{"formula": "WY2Ba3O9", "sg": "Immm", "xc": "ML-r2SCAN meta-GGA", "average linear thermal expansion coefficient at 300 K [ppm/K]": 8.6}
{"formula": "amorphous Sm0.7Al0.3O1.5 on top of 4H-SiC", "xc": "ML-r2SCAN with hybrid band edges", "remark": "a learned potential made the glass; this method failed a lab check; 4f levels left out", "conduction band offset Ec(Sm0.7Al0.3O1.5) − Ec(4H-SiC) [eV]": 0.34}